ML-r2SCAN+rVV10 with HSE06 band edges predicts that the MnGa(101) (P4/mmm)/GdGaO3(110) (Pnma) contact (remark: this method failed a lab check; 4f levels left out) has a Schottky barrier Φn of 2.28 eV. ML-r2SCAN+rVV10 gives VF5 (space group P212121) a valence-band hole effective mass of 22.2 m0. ML-DFT-r2SCAN predicts that a dilute Zn solute in Al (space group Im-3m) has a heat of solution ΔH_sol from the pure element of 0.22 eV. ML-r2SCAN+rVV10 gives a NiB(010) (Cmcm)/Nb5Se4(100) (I4/m) stack, fit 2 (remark: this method failed a lab check) an ideal work of separation (W_sep) of 1.05 J/m2. ML-r2SCAN+rVV10 predicts that a (102)-oriented tetragonal Au2CuSbSe4 surface (space group I-42m, No. 121) has a surface energy of 0.29 J/m2. ML-DFT-r2SCAN predicts that a (100)-oriented monoclinic RbN surface (space group C2/m, No. 12) has a surface energy of 0.10 J/m2. an ML model of a dielectric-dependent hybrid + spin-orbit coupling gives the BiAl0.75Y0.25O3–Ba0.5Sr0.5Hf0.75Ti0.25O3 heterointerface, pseudomorphic on SrTiO3(001) (remark: this method failed a lab check) a valence band discontinuity ΔEv (positive if higher in BiAl0.75Y0.25O3) of 0.86 eV. ML-r2SCAN+rVV10 gives monoclinic Ca4CP (space group C2/c, No. 15) a bare plasma frequency ωpl of 1.71 eV. ML-r2SCAN+rVV10 predicts that triclinic CrGaSb2Te2Se7 (space group P1, No. 1) has a me* of 1.31 m0. ML-r2SCAN+rVV10 with HSE06 band edges gives a Ni vacancy in rhombohedral ScNbNi2Sn2 (space group R3m, No. 160) (remark: further charges may be stable) a trap level Et − Ev (0/-) of 0.30 eV. ML-r2SCAN+rVV10 predicts that Na2MgCeS4 (space group P2/m) has an estimated bandgap of 1.22 eV. ML-r2SCAN and HSE06 gives monoclinic Na7Au9S8 (space group C2, No. 5) a total (electronic + ionic) dielectric constant of 8.9. an ML model of a learned potential gives amorphous Zn90Mg10 oxynitride with 14% N a density (d) of 4.08 g/cm³. ML-r2SCAN+rVV10 predicts that amorphous Hf77Al9Ca9La5 oxide (remark: a learned potential made the glass) has a tensile modulus of 136 GPa. ML-DFT-r2SCAN predicts that orthorhombic Si2O3F2 (space group Cmmm, No. 65) has an incompressibility of 113 GPa. an ML model of the study of adsorption in HSE06 (starting from r2SCAN's structures) predicts that a (10-13)-oriented trigonal Ti2NbC2N surface (space group P-3m1, No. 164) has a ΔE_O* (HSE06) of -0.59 eV. ML-DFT-r2SCAN predicts that a-Ta2O5-Al2O3-La2O3-SiO2 (molar ratio 47.7:17.1:15.3:19.8) (remark: a learned potential made the glass) has an estimated electronic gap counting tail states of 3.88 eV. ML-r2SCAN+rVV10 gives tetragonal ordered LiSn0.5Ge0.5S2 (space group I-42m, No. 121) an incompressibility of 40.7 GPa. ML-r2SCAN with HSE06 band edges predicts that Li on the Mg site in tetragonal MgZrN2 (space group I4_1/amd, No. 141) (at the defect's most favorable μ limit) (remark: further charges may be stable) has a defect formation energy at mid-gap of 1.22 eV. ML-r2SCAN+rVV10 predicts that amorphous Zr61Ti22Si17 oxide (remark: a learned potential made the glass) has a mass per unit volume of 4.63 g/cm³. ML-DFT-r2SCAN predicts that tetragonal Cs2KZn2F7 (space group I4/mmm, No. 139) has an average LTC at room temperature excluding isotope scattering, from r2SCAN Boltzmann transport calculations of 1.71 W/mK. ML-DFT-r2SCAN gives a crystalline Ti3TaN4 electrode on a-HfSiO4, with 7 O/nm² at the interface (remark: a learned potential made the glass; this method failed a lab check) a gate electrode EWF of 5.79 eV. ML-DFT-PBEsol predicts that the (001) surface of Ga2Si (space group P-1) has a workfunction of 4.34 eV. ML-DFT-HSE06 gives Ag2Hg3CdGa2S8 (space group P1) an estimated bandgap of 1.59 eV. ML-DFT-r2SCAN gives triclinic Na4Li2Ce3F18 (space group P1, No. 1) a high-frequency dielectric constant of 2.55. ML-DFT-r2SCAN gives cubic K4Na3H18IrPd2 (space group Fm-3m, No. 225) a valence-band hole effective mass of 7.1 m0. ML-DFT-r2SCAN gives trigonal Ba2GaNbO6 (space group P-3m1, No. 164) an incompressibility of 146 GPa. ML-r2SCAN+rVV10 predicts that monoclinic CsSrVSe4 (space group P2_1/m, No. 11) has a me* of 2.03 m0. ML-r2SCAN+rVV10 with HSE06 band edges gives a Ba2HfS4(001) (I4/mmm)/PtO2(110) (Pnnm) heterostructure a valence band discontinuity ΔEv (positive if higher in Ba2HfS4) of 0.03 eV. ML-DFT-HSE06 gives N on the Se site in hexagonal ZnSe (space group P6_3mc, No. 186) (remark: further charges may be stable) a trap level Et − Ev (+/0) of 0.01 eV. ML-DFT-HSE06 predicts that Tl2CdSnTe4 (space group I-42m) has an estimated bandgap of 0.80 eV. ML-r2SCAN+rVV10 predicts that amorphous Ga96Ag4 oxynitride with 31% N (remark: a learned potential made the glass) has a tensile modulus of 126 GPa.